Machine-learning estimates, not calculations

wurtzite AlN (P63mc), Ca on Al's site next to N on Al's site by ML-HSE → binding energy (positive if they attract) (Ca_Al(0) + N_Al(+2) → Ca_Al–N_Al(+2)) 1.28 eV